These calculated values have been blurred a little, so none is exact

approximate HSE06 predicts that the Mg-on-Hf substitution next to N at a site normally held by O in monoclinic HfO2 (P21/c) (remark: the host may rearrange around Mg_Hf–N_O(+5); Mg_Hf–N_O(+5) may not be converged; Mg_Hf–N_O(+3) has rearranged away from the named sites) has a transition level above valence band (+5/+3) of -0.04 eV.
approximate HSE06 gives the F_N-F_i pair in wurtzite GaN (P63mc) (remark: F_i can rearrange into a lower defect) a binding energy (positive if they attract) (Fermi level at the conduction band's bottom) of 1.44 eV.
approximate HSE06 predicts that substitutional Bi on the Si site as a nearest neighbour of Sb substituting for Si in diamond cubic Si (Fd-3m) has a binding energy of the complex formed via Bi_Si(0) + Sb_Si(+1) + e⁻ → Bi_Si–Sb_Si(0) of 0.14 eV.
approximate HSE06 predicts that F on the O sublattice paired with a vacancy left by a missing O atom at nearest-neighbour distance in θ-Al2O3 has a pair binding energy (F_O(0) + v_O(0) → F_O–v_O(0)) of 0.76 eV.